Hf2Fe2Ru in I4/mmm; ML-r²SCAN; elastic constant C33: 301 GPa
TaVFe2Pt12 in P63mc, No. 186; ML-r²SCAN; elastic constant C33: 380 GPa
Ni4PdZn5 in P4/mmm, No. 123; ML-r²SCAN; elastic constant C33: 191 GPa
Ca3MnIn6Ga2Sn3 in P1, No. 1; ML-r²SCAN; elastic constant C33: 76 GPa
Au5Pd in P-3, No. 147; ML-r²SCAN; elastic constant C33: 201 GPa
MgMnSb in P4/nmm; ML-r²SCAN; elastic constant C33: 105 GPa
SrSeO4 in I41/a, No. 88; ML-r²SCAN; elastic constant C33: 107 GPa
AgBaUO6 in C2/c, No. 15; ML-r²SCAN; elastic constant C33: 77 GPa
MgHf2La3 in P4/mmm; ML-r²SCAN; elastic constant C33: 56 GPa
Ac3SiSnP3 in I41/acd, No. 142; ML-r²SCAN; elastic constant C33: 113 GPa
CaMnCoP2 in I-4m2, No. 119; ML-r²SCAN; elastic constant C33: 61 GPa
TiMnV2B4Mo3 in I4/mmm, No. 139; ML-r²SCAN; elastic constant C33: 470 GPa
Nb4Si in R-3, No. 148; ML-r²SCAN; elastic constant C33: 268 GPa
Sc2AuPd2In3 in Amm2, No. 38; ML-r²SCAN; elastic constant C33: 141 GPa
Ti3Nb3Ge2Ir in P-62m, No. 189; ML-r²SCAN; elastic constant C33: 256 GPa
HfTm9Zn2 in P4/mmm, No. 123; ML-r²SCAN; elastic constant C33: 86 GPa
BaAu11Ag in C2/m; ML-r²SCAN; elastic constant C33: 144 GPa
ZrS in P-6m2, No. 187; ML-r²SCAN; elastic constant C33: 283 GPa
KZn3(SiO3)4 in C2, No. 5; ML-r2SCAN and HSE06; elastic constant C33: 89 GPa
La2Al5FeCo2 in P4/mmm, No. 123; ML-r²SCAN; elastic constant C33: 146 GPa
Ta4Ti4Fe3Mo4Pt3 in I-4m2, No. 119; ML-r²SCAN; elastic constant C33: 347 GPa
RbInW2O8 in P-3m1, No. 164; ML-r²SCAN; elastic constant C33: 35 GPa
HfTa8C12 in Immm, No. 71; ML-r²SCAN; elastic constant C33: 593 GPa
K2Mg(SO3)2 in R-3m, No. 166; ML-r2SCAN+U; elastic constant C33: 79 GPa
Mn8Zn2Cr12O27 in P63mc, No. 186; ML-r²SCAN; elastic constant C33: 278 GPa
Mg3ScO in P63/mmc; ML-r2SCAN+rVV10; elastic constant C33: 144 GPa
Hf4InAlP2 in P-6m2, No. 187; ML-r²SCAN; elastic constant C33: 194 GPa
Sr6CrN5 in P63/mcm; ML-r²SCAN; elastic constant C33: 120 GPa
WMoCo6 in P-6m2, No. 187; ML-r²SCAN; elastic constant C33: 480 GPa
Ti2Au4AlAs in R-3m, No. 166; ML-r²SCAN; elastic constant C33: 180 GPa
La3Ru4Ga2 in C2/m, No. 12; ML-r²SCAN; elastic constant C33: 136 GPa
PtPd4In in Pmmm, No. 47; ML-r²SCAN; elastic constant C33: 248 GPa